Ho₂GeO₅ in Cmcm, No. 63 was studied in ML-r²SCAN, with HSE06's ε∞, where its static dielectric constant equals 12.